Neural-network predictions for possibly hypothetical materials (not first-principles results)

triclinic C<sub>12</sub>H<sub>28</sub>Cl<sub>2</sub>O<sub>4</sub>Pd [P-1, triclinic] / ML-r²SCAN+rVV10 / hole effective mass m<sub>h</sub>*: 28.0 m_e
orthorhombic Mn<sub>2</sub>(PO<sub>4</sub>)Cl [Pna2<sub>1</sub>, orthorhombic] / ML-r²SCAN+U / hole effective mass m<sub>h</sub>*: 11.7 m_e
orthorhombic Fr<sub>3</sub>VCl<sub>6</sub>·4H<sub>2</sub>O [Immm, orthorhombic] / ML-r²SCAN+U / hole effective mass m<sub>h</sub>*: 13.8 m_e
tetragonal FeTiNbO<sub>6</sub> [P4<sub>2</sub>nm, tetragonal] / ML-r²SCAN+U / hole effective mass m<sub>h</sub>*: 1.83 m_e
trigonal HoAl<sub>3</sub>Cl<sub>12</sub> [P3<sub>1</sub>12, trigonal] / ML-r²SCAN+rVV10 / hole effective mass m<sub>h</sub>*: 22.7 m_e
trigonal BaPdSc<sub>2</sub>O<sub>6</sub> [P312, trigonal] / ML-DFT-r2SCAN / hole effective mass m<sub>h</sub>*: 3.3 m_e
rhombohedral NaLiCeCdTe<sub>4</sub> [R3, rhombohedral] / ML-r²SCAN+rVV10 / hole effective mass m<sub>h</sub>*: 1.78 m_e
monoclinic SrBi<sub>4</sub>S<sub>7</sub> [Cm, monoclinic] / ML-r²SCAN+rVV10 / hole effective mass m<sub>h</sub>*: 0.92 m_e
tetragonal ZnAs<sub>2</sub> [P4<sub>1</sub>2<sub>1</sub>2, tetragonal] / ML-r²SCAN+rVV10 / hole effective mass m<sub>h</sub>*: 0.62 m_e
monoclinic Cs<sub>3</sub>VO<sub>3</sub>Se [P2<sub>1</sub>/m, monoclinic] / ML-r²SCAN+rVV10 / hole effective mass m<sub>h</sub>*: 8.8 m_e
monoclinic K<sub>2</sub>CaPd<sub>2</sub>O<sub>6</sub> [C2/m, monoclinic] / ML-r²SCAN+U / hole effective mass m<sub>h</sub>*: 3.5 m_e
monoclinic LiMgAlSe<sub>3</sub> [Cc, monoclinic] / ML-DFT-r2SCAN / hole effective mass m<sub>h</sub>*: 1.61 m_e
cubic K<sub>3</sub>WH<sub>8</sub> [Ia-3d, cubic] / ML-DFT-r2SCAN / hole effective mass m<sub>h</sub>*: 17.6 m_e
monoclinic AuCsF<sub>5</sub> [C2/c, monoclinic] / ML-r²SCAN+rVV10 / hole effective mass m<sub>h</sub>*: 2.25 m_e
cubic Ra<sub>2</sub>SrMoO<sub>6</sub> [Fm-3m, cubic] / ML-DFT-r2SCAN / hole effective mass m<sub>h</sub>*: 2.91 m_e
monoclinic Na<sub>2</sub>TcI<sub>4</sub>Br<sub>2</sub> [C2/m, monoclinic] / ML-r²SCAN+rVV10 / hole effective mass m<sub>h</sub>*: 1.14 m_e
hexagonal Ca<sub>3</sub>MgSnTe<sub>5</sub> [P6<sub>3</sub>mc, hexagonal] / ML-r²SCAN+rVV10 / hole effective mass m<sub>h</sub>*: 0.50 m_e
monoclinic SrLa<sub>5</sub>F<sub>17</sub> [Cm, monoclinic] / ML-DFT-r2SCAN / hole effective mass m<sub>h</sub>*: 7.0 m_e
Bi2(CO3)3 [Cm] / ML-DFT-r2SCAN / hole effective mass m<sub>h</sub>*: 2.25 m_e
triclinic CdGa<sub>2</sub>SeS<sub>3</sub> [P1, triclinic] / ML-r²SCAN+rVV10 / hole effective mass m<sub>h</sub>*: 0.99 m_e
BaSrCa2O4 [P4/mmm] / ML-DFT-r2SCAN / hole effective mass m<sub>h</sub>*: 1.28 m_e
cubic Ca<sub>3</sub>Sb<sub>2</sub> [Ia-3, cubic] / ML-DFT-r2SCAN / hole effective mass m<sub>h</sub>*: 3.3 m_e
SrGe(AsO4)2 [C2/m] / ML-DFT-r2SCAN / hole effective mass m<sub>h</sub>*: 2.23 m_e
monoclinic Mg<sub>3</sub>HfO<sub>5</sub> [C2/m, monoclinic] / ML-DFT-r2SCAN / hole effective mass m<sub>h</sub>*: 2.16 m_e
monoclinic Ca<sub>2</sub>MnMoO<sub>6</sub> [P2<sub>1</sub>/c, monoclinic] / ML-r²SCAN+U / hole effective mass m<sub>h</sub>*: 4.5 m_e
Si2Ge4Mo3O21 [Pmn21] / ML-r²SCAN+rVV10 / hole effective mass m<sub>h</sub>*: 3.06 m_e
orthorhombic RbCuUTe<sub>3</sub> [Cmcm, orthorhombic] / ML-r²SCAN+rVV10 / hole effective mass m<sub>h</sub>*: 2.60 m_e
monoclinic Rb<sub>2</sub>Cd<sub>2</sub>Si<sub>2</sub>O<sub>7</sub> [C2/c, monoclinic] / ML-r²SCAN+rVV10 / hole effective mass m<sub>h</sub>*: 4.3 m_e
monoclinic SrY<sub>3</sub>HfN<sub>5</sub> [C2/c, monoclinic] / ML-DFT-r2SCAN / hole effective mass m<sub>h</sub>*: 0.61 m_e
MnO(WO4) [Immm] / ML-r²SCAN+U / hole effective mass m<sub>h</sub>*: 1.24 m_e
monoclinic Fr<sub>2</sub>HAsO<sub>4</sub>·2H<sub>2</sub>O [P2<sub>1</sub>/c, monoclinic] / ML-DFT-r2SCAN / hole effective mass m<sub>h</sub>*: 22.6 m_e
monoclinic AuAsOS [P2<sub>1</sub>, monoclinic] / ML-DFT-r2SCAN / hole effective mass m<sub>h</sub>*: 1.41 m_e